cubic MoIn (Pm-3m, no. 221) was studied in ML-r2SCAN, where its energy of formation equals 0.26 eV/atom.
monoclinic Mg2Ge2Ir3Rh (P2_1/m, no. 11) was studied in ML-r2SCAN, where its energy of formation equals -0.50 eV/atom.
Within ML-r2SCAN, Y8Ti3Sn9S8O28 (Cmc21) is found to have an energy of formation of -2.53 eV/atom.
monoclinic Ba2Al2Zn9Co6 (Pm, no. 6) was studied in ML-r2SCAN, where its energy of formation equals -0.09 eV/atom.
monoclinic Ba9Ga2Sn9Pd (Cc, no. 9) was studied in ML-r2SCAN, where its energy of formation equals -0.75 eV/atom.
orthorhombic CrFeNi2B2 (Pmmn, no. 59) was studied in ML-r2SCAN, where its energy of formation equals -0.25 eV/atom.
La3MoO (P4/mmm) was studied in ML-r2SCAN, where its energy of formation equals -1.08 eV/atom.
Within ML-r²SCAN+rVV10, LuZr2Si3CuS2 (Amm2) is found to have an energy of formation of -1.11 eV/atom.
tetragonal CdAl2Se4 (I-4, no. 82) was studied in ML-r2SCAN, where its energy of formation equals -0.97 eV/atom.
Within ML-vdW-DF3-opt2, monoclinic Pr2Si2S7 (P2_1/c, no. 14) is found to have an energy of formation of -1.41 eV/atom.
monoclinic Mg2PaN3 (C2/m, no. 12) was studied in ML-r2SCAN, where its energy of formation equals -1.38 eV/atom.
Within ML-r²SCAN+U, ZrVO4 (Pc) is found to have an energy of formation of -3.13 eV/atom.
cubic InAl7As8 (F-43m, no. 216) was studied in ML-r²SCAN+rVV10, where its energy of formation equals -0.56 eV/atom.
Within ML-r2SCAN, monoclinic Hf6Ti18N29 (P2/m, no. 10) is found to have an energy of formation of -1.79 eV/atom.
Within ML-r2SCAN, Ca3N2 (Pbcn) is found to have an energy of formation of -0.90 eV/atom.
Within ML-r²SCAN+U, monoclinic CaLa2Ti5O12 (P2, no. 3) is found to have an energy of formation of -3.43 eV/atom.